Neural-network predictions for possibly hypothetical materials (not calculations).

In0.1875Al0.8125As0.8125P0.1875/AlAsP (P fraction 0.625) heterojunction grown on GaAs(001)
functional: ML-HSE06 + SOC
remark: this method failed a lab check
valence-band offset (first layer minus the second layer): 0.28 eV